{"compound": "ScGa3S6", "space_group": "I4_1/amd", "method": "ML-G0W0 with spin-orbit coupling", "predicted band gap [eV]": 2.31}
{"compound": "FrBa6Ca2Hg4Bi3S20", "space_group": "Cmc2_1", "method": "ML-HSE06 hybrid DFT", "predicted band gap [eV]": 1.88}